Compound & Space group & System & Method & Diffusion barrier [eV] \\
\hline
Y-Mn-Fe compound Y2MnFe2 & No. 59 & Fe diffusing interstitially, path: the easiest & ML-r2SCAN on a learned potential's paths & 0.67 \\
CaLa2Nb7Cu7O32 & Cm & Nb migration by the vacancy mechanism, charge: 1, path: the easiest & ML-r2SCAN on a learned potential's paths & 2.75 \\
SrMg2F6 & I4122 & F migration by the vacancy mechanism, charge: -1, path: the easiest & ML-r2SCAN on a learned potential's paths & 0.22 \\
F$_{2}$Mg & P4$_{2}$/mnm & fluorine vacancy migration, ion charge: -1, path: the easiest & ML-r2SCAN+U on a learned potential's paths & 0.58 \\
C$_{12}$H$_{6}$O$_{2}$S$_{2}$ & P2$_{1}$/c & oxygen vacancy migration, ion charge: -2, path: the easiest & ML-r2SCAN on a learned potential's paths & 1.07 \\
AuCaS$_{3}$Sc & Cmcm & interstitial calcium ($\mathrm{Ca_{i}}$) diffusion, ion charge: 2, path: the easiest & ML-r2SCAN+rVV10 on a learned potential's paths & 0.81 \\
CdSb2 & P43212 & Cd migration by the vacancy mechanism, charge: 2, path: the easiest & ML-r2SCAN on a learned potential's paths & 0.77 \\
GaIrLa$_{2}$ & P2$_{1}$/m & iridium vacancy migration, path: the easiest & ML-r2SCAN on a learned potential's paths & 1.25 \\
Ba$_{2}$Bi$_{2}$Ca & P2$_{1}$2$_{1}$2$_{1}$ & calcium vacancy migration, ion charge: 3, path: the easiest & ML-r2SCAN+rVV10 on a learned potential's paths & 0.94 \\
Fr$_{2}$Se$_{3}$Zr & Cmcm & zirconium vacancy migration, ion charge: 2, path: the easiest & ML-r2SCAN+rVV10 on a learned potential's paths & 1.11 \\
Mg$_{2}$Se$_{2}$TeZn & Pca2$_{1}$ & interstitial selenium ($\mathrm{Se_{i}}$) diffusion, path: the easiest & ML-HSE06 on a learned potential's paths & 0.49 \\
MnSe$_{4}$Zn$_{3}$ & P-43m & zinc vacancy migration, ion charge: 1, path: the easiest & ML-r2SCAN on a learned potential's paths & 1.05 \\
AuCsZn$_{2}$ & R3m & cesium vacancy migration, path: the easiest & ML-r2SCAN on a learned potential's paths & 0.38 \\
BaCo$_{2}$Mn$_{2}$O$_{8}$ & C2/m & barium vacancy migration, ion charge: 2, path: the easiest & ML-r2SCAN+U on a learned potential's paths & 1.67 \\
FeLa$_{3}$S$_{7}$Tl & P6$_{3}$ & sulfur vacancy migration, ion charge: -2, path: the easiest & ML-r2SCAN on a learned potential's paths & 0.70 \\
ZnS & F-43m & S migration by the vacancy mechanism, charge: -2, path: the easiest & ML-HSE06 on a learned potential's paths & 1.79 \\